O6TeU (space group P2_1/c) by ML-r²SCAN => Debye temperature 313 K
HfO8SnZr2 (space group P6_3/mmc) by ML-r²SCAN => strongest infrared line's intensity 5340 km/mol